formula & theory & remark & W_sep [J/m^2] \\
\hline
W(110) on MgWO4(−111) & ML-r2SCAN+rVV10 & this method failed a lab check & 1.69 \\
cubic YB6(111)/AlB2-type ThNi2(0001), coincidence cell 2 & ML-r2SCAN+rVV10 & this method failed a lab check & 3.20 \\